Formula  Symmetry  Case  Method  Result
RuNiLa₂O₆  P1, No. 1  (011̄) surface plane  ML-RPBE  adsorption energy of HCOO calculated with the RPBE functional -1.5 eV
Pb₃La₆N₂  I4/mmm, No. 139  (114) surface plane  ML-RPBE  DFT (RPBE) adsorption energy for H* -0.7 eV
Ru₃Bi₄Ag₄Ba₃O₂₄  Cmmm, No. 65  (401) surface plane  ML-r2SCAN meta-GGA  r2SCAN-calculated sulfur adsorption energy ΔE_S -0.4 eV
Ag₂Pt₇Hf  C2/m, No. 12  (001) surface plane  ML-RPBE  DFT (RPBE) adsorption energy for H* -0.2 eV
Cu₄ZrY₃  P4/mmm, No. 123  (111) surface plane  an ML model of the study of adsorption in HSE06 (starting from r²SCAN's structures)  DFT-HSE06 adsorption energy of atomic sulfur -3.5 eV
Pt₅Pu  F4̄3m, No. 216  (110) surface plane  an ML model of the study of adsorption in HSE06+D4 (starting from r²SCAN+rVV10's structures)  energy change on oxygen adsorption using the HSE06 hybrid functional with Grimme's D4 dispersion 0.0 eV
AuZrHfC  R3m, No. 160  (022̄1) surface plane  ML-r2SCAN meta-GGA  ΔE_CO* (r2SCAN) -2.5 eV
Ti7Si3  P63mc  (11-20) surface  ML-r2SCAN meta-GGA  r2SCAN-calculated oxygen adsorption energy ΔE_O -3.7 eV
Mn3Ni6Sn2Sb  P-3m1  (01-11) surface  ML-RPBE  DFT (RPBE) adsorption energy for O* 0.0 eV
ZrIr₂Si  Fm3̄m, No. 225  (110) surface plane  ML-BEEF-vdW, on RPBE's structures  adsorption energy ΔE_H calculated with the BEEF-vdW functional -0.4 eV
Fe₄Mn₂Zr₃Hf₃  P4₁, No. 76  (113) surface plane  ML-r2SCAN meta-GGA  ΔE_H₂O* (r2SCAN) -1.0 eV
Sr₄ONH₂  R3̄m, No. 166  (101̄7) surface plane  ML-r2SCAN meta-GGA  ΔE_OOH* (r2SCAN) 1.5 eV
ScMgCuTl₂Te₄  R3m, No. 160  (101̄4) surface plane  an ML model of the study of adsorption in HSE06+D4 (starting from r²SCAN's structures)  energy change on hydrogen adsorption using the HSE06 hybrid functional with Grimme's D4 dispersion 0.7 eV
Rh₉Mo₃GaO₃  C2/c, No. 15  (310) surface plane  ML-RPBE  adsorption energy of CH₃ calculated with the RPBE functional 0.4 eV
Ni₅FeGe₃  P6₃/mcm, No. 193  (101̄0) surface plane  ML-RPBE  DFT (RPBE) adsorption energy for N* 0.5 eV
MoTa₇Si₁₆  P222, No. 16  (120) surface plane  ML-RPBE  DFT (RPBE) adsorption energy for N* -0.7 eV
FeCr₇Ti₂As₆S₂  P1̄, No. 2  (001) surface plane  ML-r2SCAN meta-GGA  r2SCAN-calculated hydrogen adsorption energy ΔE_H 0.0 eV
Pd4Au2Al  P1  (001) surface  an ML model of the study of adsorption in HSE06+D4 (starting from r²SCAN's structures)  energy change on fluorine adsorption using the HSE06 hybrid functional with Grimme's D4 dispersion 0.3 eV
RhY₂Te  R3m, No. 160  (112̄0) surface plane  ML-r2SCAN meta-GGA  ΔE_NH₂* (r2SCAN) -1.4 eV
Pt₂₇Fe₁₄Mn₇Mg₆  Cmmm, No. 65  (010) surface plane  ML-RPBE  adsorption energy of CH₃ calculated with the RPBE functional 0.7 eV
nickel(II) sulfide  P6̄m2, No. 187  (0001) surface plane  an ML model of the study of adsorption in HSE06 (starting from r²SCAN's structures)  DFT-HSE06 adsorption energy of atomic fluorine 0.5 eV
HfSc₂As₂  P4/mbm, No. 127  (210) surface plane  ML-BEEF-vdW, on RPBE's structures  E_ads of CO (BEEF-vdW) -2.7 eV
Co₉As₄Ir₃  Pbca, No. 61  (010) surface plane  ML-RPBE  adsorption energy of CO calculated with the RPBE functional -1.6 eV
GaSb₂Te  P4/mmm, No. 123  (115) surface plane  ML-r2SCAN meta-GGA  r2SCAN-calculated hydrogen adsorption energy ΔE_H 0.2 eV